According to ML-r²SCAN, the (10-12) surface plane of Sc2VN3 in P-3m1 has a γ_surf of 1.3 J m-2.
At the ML-r²SCAN level, GaHfF7 in P-1 shows an αV/3 at 300 K of 17 ×10⁻⁶ K⁻¹.
According to ML-r2SCAN+U, ZnNi3(P2O7)2 in I-4m2 has a formation enthalpy of -2.1 eV per atom.
According to ML-r2SCAN+rVV10, amorphous As31Hf34Ba35 (remark: a learned potential made the glass) has an energy of formation of -0.7 eV per atom.
According to ML-r²SCAN, Ti2Fe3Co3B2 in Immm has a bulk modulus B of 202 GPa.
At the ML-r²SCAN level, a stack with a mixed oxide of lanthanum (50%) and technetium (50%) between amorphous SiO2 and amorphous HfO2 (remark: a learned potential made the glass; this method failed a lab check; the HfO2 is largely crystalline) shows a ΔVth of -0.47 V.
At the ML-r2SCAN+rVV10 with HSE06 band edges level, monoclinic zirconium triselenide (001) covered by orthorhombic molybdenum trioxide (100) shows a valence band step from the substrate to the film of -2.7 eV.
According to ML-r2SCAN+rVV10 with HSE06 band edges, monolayer PtTe2 on RuAl(110) (remark: this method failed a lab check) has an n-type barrier height of 1.0 eV.